However they are worded, all statements below give machine-learned estimates of the named method's results, not calculations or measurements. Some random noise has been added.

Going by ML-predicted r2SCAN, the work of separation (relaxed separated slabs minus the joined interface, per unit area, with the impurity on its preferred side) for the In(101)/TaSi2(11-21) (C40 structure) interface after the addition of 8.7e14 H atoms per square centimetre (remark: not checked against measurements) should be 0.95 J/m2.
The predicted interfacial work of separation (both surfaces relaxed, impurity retained by the one that binds it more strongly) for Bi(0001)/W-ended WC(0001) (tungsten carbide structure) with 6.8e14 atoms/cm² of N between film and substrate (remark: this method has passed no lab check, and failed one on pairs that react), using ML-predicted r2SCAN+rVV10, is about 0.9 J/m².
[ML-predicted r2SCAN+rVV10] The impurity-modified work of separation for In(101)/LiF(110) (rock salt structure) with an amount of Si equivalent to 1/3 ML between film and substrate (remark: this method failed a lab check: a work of adhesion's change between two substrates) is 0.3 J/m².
With ML-predicted r2SCAN, the relaxed film-substrate work of separation for the Ru(0001)/tetragonal zirconia-type HfO2(001) interface with 2.6e14 atoms/cm² of O (remark: not checked against measurements) is 1.3 J/m2.
The ML-predicted r2SCAN+rVV10 functional places the relaxed separation work for NiAl(110) bonded to Hf-ended orthorhombic perovskite-type SrHfO3(101) with 1.5 P atoms per square nanometre in between (remark: this method failed a lab check: a work of adhesion's change between two substrates) at 1.0 J/m².
The ML-predicted r2SCAN work of adhesion (energy per area to part the interface into relaxed surfaces, leaving the impurity where the energy is lower) for the Ag(001)/GeO2(100) (rutile structure) boundary decorated with H at 2/3 monolayer coverage (remark: not checked against measurements) is 0.1 J/m2.
The short answer is that the ML-predicted r2SCAN relaxed work of separation (impurity left on the energetically preferred surface) for Ta-ended TaB2(0001) (aluminium diboride structure) coated with Pb(001), with N at a coverage of 1.50 ML at the boundary (remark: not checked against measurements) is 0.75 J/m2.
Within ML-predicted r2SCAN+rVV10, the relaxed film-substrate work of separation for the Fe(110)/B-ended TiB2(0001) (aluminium diboride structure) junction incorporating N at 2/3 monolayer coverage (remark: this method has passed no lab check, and failed one on pairs that react) comes to 2.3 J/m2.
The ML-predicted r2SCAN number for the relaxed interfacial work of separation of WSi2(001) (molybdenum disilicide structure) covered first with a sheet density of 1.4e15 S atoms per cm² and then with Ag(001) (remark: not checked against measurements) is about 0.6 J/m2.
Modelling Co(0001) in contact with X1 oxyorthosilicate-type La2SiO5(100) across an interface containing an amount of H equivalent to 1/3 ML (remark: not checked against measurements) with ML-predicted r2SCAN, one finds that the work of separation (relaxed, with the impurity staying on whichever surface gives the lower energy) is about 0.7 J/m².
The ML-predicted r2SCAN functional places the separation energy per unit area (after relaxation, impurity kept on the side that minimizes the energy) for Al(001) on Al-ended AlB2(0001) (aluminium diboride structure) with 0.36 ML of F where the two meet (remark: not checked against measurements) at 0.6 J/m2.
